Within ML-r2SCAN+rVV10, monoclinic Ag$_{2}$Ge$_{3}$Br$_{8}$ (space group C2/m) is found to have an electron band mass of 0.45 mₑ. Within ML-r2SCAN+rVV10, Cs4Na4SiW3S15 (space group P-1) is found to have an electron band mass of 4.7 mₑ. Gd3H3SeS2 (space group Cc) was studied in ML-r2SCAN, where its electron band mass equals 1.29 mₑ. orthorhombic C$_{6}$H$_{14}$F$_{2}$ZrN$_{2}$Se$_{4}$ (space group Cmme) was studied in ML-r2SCAN+rVV10, where its electron band mass equals 3.5 mₑ. rhombohedral Cr$_{16}$Ta$_{15}$NbO$_{88}$ (space group R3m) was studied in ML-r2SCAN+rVV10, where its electron band mass equals 3.1 mₑ. Within ML-r2SCAN+rVV10, tetragonal Cd$_{2}$SeS (space group P4/mmm) is found to have an electron band mass of 0.140 mₑ. triclinic C$_{12}$H$_{17}$PS$_{4}$ (space group P-1) was studied in ML-r2SCAN+rVV10, where its electron band mass equals 4.3 mₑ. Pd3PtI4O14 (space group Pm) was studied in ML-r2SCAN, where its electron band mass equals 2.63 mₑ.